Every entry in this file is a machine-learned estimate of what the listed functional would return, not a calculated or measured result. Some random noise has been added.

If ML-predicted DFT-HSE06 is used for the V_Ge-Cl_i associate in α-Ge, the resulting binding energy (positive if they attract) (between neutral defects) is 2.12 eV.
The ML-predicted DFT-HSE06 total binding energy (neutral cluster relative to all its separate neutral parts, positive if bound) for a vacancy with four C on neighbouring lattice sites in diamond cubic elemental silicon is 2.1 eV.
Based on ML-predicted DFT-HSE06, the binding energy of the complex for neutral pair from neutral constituents (positive = bound) for Cr on Si's site next to Pt on Ge's site in zinc-blende SiGe (F-43m, an ordered alloy) is estimated at 0.78 eV.
The ML-predicted DFT-HSE06 number for the interstitial binding energy (relative to the existing neutral cluster and a distant neutral interstitial, positive if bound) of an interstitial Nb atom held at a monovacancy with four Be substituted in its first shell in diamond cubic Si (Fd-3m) is 2.4 eV.
We consider Sr incorporated on the Si sublattice neighboring B incorporated on the Si sublattice in zinc blende Si0.5Ge0.5 (ordered alloy), for which the ML-predicted DFT-HSE06 association energy for neutral pair from neutral constituents (isolated defects minus complex) is about 0.6 eV.
Evaluating the association energy (positive means attraction) for neutral defects for a defect pair of a substitutional W impurity and Zn in an interstitial position in diamond-cubic Ge with ML-predicted DFT-HSE06 gives 2.0 eV.
The ML-predicted DFT-HSE06 neutral-interstitial binding energy for an interstitial W atom added to a dopant-vacancy complex of composition Bi4V in Si is about 0.6 eV.
For Mn on Si's site next to interstitial Cl in diamond cubic Si (Fd-3m), we find the ML-predicted DFT-HSE06 pairing energy (positive means attraction) for neutral defects to be 0.66 eV.
Within ML-predicted DFT-HSE06, the association energy for neutral pair from neutral constituents (positive = bound) for a nearest-neighbor Ta_i–Cd_Si pair in zinc-blende SiGe (F-43m, an ordered alloy) comes to 1.6 eV.
With exchange and correlation described by ML-predicted DFT-HSE06, the E<sub>b</sub> for neutral pair from neutral constituents (> 0 is attractive) for iron on the germanium site paired with a chromium interstitial defect in zinc blende SiGe (alloy with ordered site occupancy) is about 2.2 eV.
Within ML-predicted DFT-HSE06, the trap binding energy (last interstitial only, all species neutral, positive if trapped) for Co at an interstitial site bound to the vacancy-dopant cluster Bi4V in Si comes to 0.71 eV.
This section concerns the F_i–Be_Si complex in silicon, whose binding energy of the complex for neutral pair from neutral constituents (energy cost of separating the pair) in ML-predicted DFT-HSE06 is 2.6 eV.
We consider a vacancy with four Bi on neighbouring lattice sites in diamond cubic Si (Fd-3m) with one Mn atom in an interstitial position attached, for which the ML-predicted DFT-HSE06 trap binding energy (last interstitial only, all species neutral, positive if trapped) is about 0.79 eV.
The ML-predicted DFT-HSE06 result for the Eb for neutral pair from neutral constituents (positive means attraction) of a Li substitutional adjacent to a Cu interstitial in diamond cubic silicon (Fd-3m) is 3.2 eV.
If you need the pair binding energy (neutral pair from neutral constituents, positive means attraction) for an Au–Re defect pair (Au_Si–Re_Si) in zinc-blende GeSi (F-43m, #216, ordered alloy phase), ML-predicted DFT-HSE06 gives about 0.51 eV.
The short answer is that the ML-predicted DFT-HSE06 association energy (neutral defects, positive if bound) for the Sn-Pd pair (Sn_Si–Pd_i) in Si-I is 0.37 eV.
In this work, the association energy (neutral defects, energy released on pairing) for Sc on Si's site next to Sr on Si's site in diamond cubic Si (Fd-3m) at the ML-predicted DFT-HSE06 level is 2.8 eV.
